Predictions of a model fitted to DFT (not first-principles results).

compound, space group, functional, avg. Im ε_inter for λ from 800 to 2500 nm
Cu3Hf2Mg, "P4/mmm, tetragonal", ML-r2SCAN, 38.4
AuLiNi3RhTa, "Pmm2, orthorhombic", ML-r2SCAN, 45.1
Cu2GaSr, "Pmmn, orthorhombic", ML-r2SCAN, 27.6
Mn7P6Sr4, "Im-3m, cubic", ML-r2SCAN, 13.6
Al6Nb4PdPt, "Pmn2_1, orthorhombic", ML-r2SCAN, 42.7
Co5HfPtRu5Ta4, "P2_1, monoclinic", ML-r2SCAN, 38.5
HfNiPtAl, F-43m, ML-r2SCAN, 29.4
Ca3Ru11, "Immm, orthorhombic", ML-r2SCAN, 52.3